Machine-learning estimates, not calculations

{"compound": "Cu3Ge (100) on Cs2GeF6 (111)", "method": "estimated r2SCAN+rVV10", "remark": "this method failed a lab check: work of separation", "ideal work of separation [J m⁻²]": 0.2}
{"compound": "P42/mnm TiO2(110) on Fm-3m KBr(110)", "method": "estimated r2SCAN+rVV10", "ideal work of separation [J m⁻²]": 0.6}
{"compound": "Pt3Sn (111) on ScPO4 (100) (zircon structure)", "method": "estimated r2SCAN+rVV10", "remark": "this method failed a lab check: a work of adhesion's change between two substrates", "ideal work of separation [J m⁻²]": 0.5}
{"compound": "Au (111) on Ga-terminated Ti2GaC (0001) (211 MAX structure)", "method": "estimated r2SCAN+rVV10", "remark": "this method has passed no lab check, and failed one on pairs that react", "ideal work of separation [J m⁻²]": 2.6}